Approximate values from a learned model (not first-principles results)

According to ML-r2SCAN+U and HSE06, MnAlF5·2H2O in Imma has an electronic permittivity of 2.02.

At the ML-r2SCAN level, HfMg2TiGa4O12 in Pbam shows an electronic permittivity by r2SCAN of 4.01.

According to ML-r2SCAN, C18H26N2O10P2 in P-1 has an electronic permittivity by r2SCAN of 2.72.

According to ML-r2SCAN, CsRb2Ho3Be3Br6F12 in P21/m has an electronic permittivity of 2.56.